According to ML-r2SCAN+rVV10 with HSE06 band edges, P-3m1 PtSe2(0001) on P2/c GdNbO4(001), fit 2 (remark: this method failed a lab check; 4f levels left out) has an electron Schottky barrier of 1.56 eV. According to ML-r2SCAN+rVV10 with HSE06 band edges, a Zr (0001)/SrMg2As2 (0001) stack, coincidence cell 3 (remark: this method failed a lab check) has an electron Schottky barrier of 0.37 eV. At the ML-r2SCAN+rVV10 with HSE06 band edges level, a NbSi2 (10-10)/CaCN2 (01-12) stack (remark: this method failed a lab check) shows an electron Schottky barrier of 1.89 eV. At the ML-r2SCAN+rVV10 with HSE06 band edges level, a Pt (111)/TiO2 (101) [P42/mnm] stack (remark: this method failed a lab check) shows an electron Schottky barrier of 1.06 eV.